A fitted model's guesses for materials that may not exist:

Formula	Space group	System	Method	Remark	Charge-state transition level (-/0) referenced to the VBM [eV]
Ba₃Ca₂Al₂CuO₄F₁₀	C2/c	Ge replacing Al (GeAl)	ML-r2SCAN with HSE06 band edges	further charges may be stable	3.8
CuYP₂S₆	P3̄1c	P vacancy defect (VP)	ML-r2SCAN+rVV10 with HSE06 band edges	further charges may be stable	1.6
CsLaLuTe₄Au	Pc	Au vacancy defect (VAu)	ML-r2SCAN+rVV10 with HSE06 band edges	further charges may be stable	0.0
ZnGeP2	I-42d	B on Ge's site	ML-r2SCAN+rVV10 with HSE06 band edges	further charges may be stable	0.0
Pd₃Sn₂Ge₃Se₆	I4̄3m	C replacing Se (CSe)	ML-DD-RSH-CAM	further charges may be stable	0.2
Mg₂GaSbN₄	Pmn2₁	C replacing N (CN)	ML-r2SCAN with HSE06 band edges	further charges may be stable	1.9
AgCu₃O₂	R3̄m	N replacing O (NO)	ML-HSE	further charges may be stable	0.7
ZnAlSbTe	R3m	Ge replacing Sb (GeSb)	ML-DD-RSH-CAM	further charges may be stable	0.1
La₂BN₃	P2₁	B-on-N antisite (BN)	ML-HSE	further charges may be stable	1.5
MgCdGe₂As₄	I4̄	Ga replacing As (GaAs)	ML-HSE	further charges may be stable	0.6
InSb	F4̄3m	Zn replacing In (ZnIn)	ML-r2SCAN+rVV10 with HSE06 band edges	further charges may be stable	0.0
SbAsO₃	P2₁/c	N replacing O (NO)	ML-HSE	further charges may be stable	1.3
6H-Ba₄Ta₂O₉	P6₃/m	N replacing O (NO)	ML-HSE	further charges may be stable	2.2
ScAsS3	Pnma	N on As's site	ML-DD-RSH-CAM	further charges may be stable	1.3
BAsO₃	R3	Si replacing As (SiAs)	ML-DD-RSH-CAM	further charges may be stable	4.5
ordered Cd₀.₅Zn₀.₅S	P4̄m2	Cr replacing Zn (CrZn)	ML-HSE	further charges may be stable	2.4
SrCa4MgB4O12	P2	Mg vacancy	ML-DD-RSH-CAM	further charges may be stable	2.5
LaMg₂NbN₄	Pmn2₁	Ca replacing La (CaLa)	ML-HSE	further charges may be stable	0.3
Cu2ZnSnS4	I-42m	C on S's site	ML-DD-RSH-CAM	further charges may be stable	1.3
Li₂O₂	P6₃/mmc	Br replacing O (BrO)	ML-r2SCAN with HSE06 band edges	further charges may be stable	2.1
Cs₂ZrSe₃	P2₁/m	Cs-on-Se antisite (CsSe)	ML-DD-RSH-CAM	further charges may be stable	2.6
RhCu₃O₂	R3̄m	native O interstitial (Oᵢ)	ML-HSE	further charges may be stable	1.0
Li₂Th₄O₉	C2/m	O vacancy defect (VO)	ML-HSE	further charges may be stable	5.1
MgGeAs₂	I4̄2d	Cr replacing Mg (CrMg)	ML-HSE	further charges may be stable	1.2